Estimates from a network trained on simulations for possibly hypothetical materials

CdSc2SiN4(120) surface (Pmn21) by ML-r²SCAN+rVV10 => surface energy 1.75 J/m²
Sc2Mn3Al(10-11) surface (R-3m) by ML-r2SCAN => surface energy 1.71 J/m²
Ra3CaNb4Si2O14 (P-1), (001) surface by ML-r2SCAN => ionization potential 2.34 eV
HfCo2Ga3 (P6/mmm) by ML-r2SCAN => compression modulus 152 GPa
lithium chloride (110)–indium(101) interface by ML-r²SCAN+rVV10 with HSE06 band edges => electron Schottky barrier 3.70 eV
yttrium sulfide (Ia-3), interstitial Y diffusion, ion charge: 3, path: the easiest by ML-r²SCAN on a learned potential's paths => diffusion energy barrier 1.82 eV
amorphous Si52Al34B14 oxynitride with 35% N by ML-r²SCAN+rVV10 (remark: a learned potential made the glass) => mass per unit volume 2.71 g/cm3
CsPuNbO6 (P1) by ML-r²SCAN+U and HSE06 => static relative permittivity 15.3
β-Al0.75Ga1.25O3/β-AlLu0.5Ga0.5O3 on β-AlIn0.5Ga0.5O3(001) by an ML model of a dielectric-dependent hybrid + SOC (remark: this method failed a lab check) => electron barrier from β-Al0.75Ga1.25O3 into β-AlLu0.5Ga0.5O3 0.63 eV
Al2TeO6(210) surface (Pbcn) by ML-r2SCAN => ionization potential 7.41 eV
Y10Cd3HPd3Au2 (I4/mmm) by ML-r²SCAN+rVV10 => compression modulus 77 GPa
FeTi5Sn2O16 (C2/m) by ML-r²SCAN+U => effective mass of electrons 3.5 mₑ
CaMgAlPN4 (P31), neutral Mg vacancy, Mg-rich by ML-r2SCAN => E_f 5.66 eV
Rb2LiSc3S6(10-14) surface (R-3m) by an ML model of the study of adsorption in HSE06+D4 (starting from r²SCAN's structures) => energy of adsorption of hydrogen from D4-corrected HSE06 0.97 eV
Ca2CuHfSe5 (Cmc21) by ML-r2SCAN => estimated E_g 0.00 eV
Y2Pd5Co12 (R3m) by ML-r2SCAN => heat of formation -0.14 eV/atom